Surrogate-model predictions

RbI (110) [Fm3̄m] covered by TiRu (100) [Pm3̄m] / surrogate r2SCAN+rVV10 (remark: this method failed a lab check: work of separation) / work of separation W_sep: 0.71 J m-2